Surrogate-model predictions

compound & space group & system & theory & result \\
\hline
wurtzite AlN & P63mc & Zr_Al substitution beside scandium at an aluminum site & ML-HSE06 & energy lowering upon pairing, Sc_Al(0) + Zr_Al(0) → Sc_Al–Zr_Al(0) 0.35 eV \\
silicon & - & complex of a single Ni interstitial and an interstitial Na atom at nearest-neighbour separation & ML-HSE06 & E_B (neutral) 0.06 eV \\
m-ZrO2 & - & complex of lanthanum on the zirconium site and tin in place of one zirconium atom & ML-predicted HSE06 & energy released by the reaction La_Zr(+1) + Sn_Zr(+1) → La_Zr–Sn_Zr(+2) 0.36 eV \\
m-HfO2 & - & extra Ni atom between lattice sites adjacent to one W atom in place of a host Hf atom & ML-predicted HSE06 & complex binding energy with E_F at the conduction band's bottom 0.82 eV \\
HfZrO4 & Pc & interstitial Na paired with N on the O sublattice at nearest-neighbour distance, an ordered alloy & ML-predicted HSE06 & binding energy (Fermi level at the host's own trapped hole's level) -0.6 eV \\
4H-SiC & - & C in place of one Si atom paired with substitutional Se on the C sublattice & ML-estimated HSE06 & pair binding energy (C_Si(0) + Se_C(+2) → C_Si–Se_C(+2)) 1.04 eV \\
α-Al2O3 & - & magnesium on the aluminum site beside a Li_Al substitution & ML-predicted HSE06 & fixed-charge binding energy for Li_Al(0) + Mg_Al(-1) → Li_Al–Mg_Al(-1) 0.38 eV \\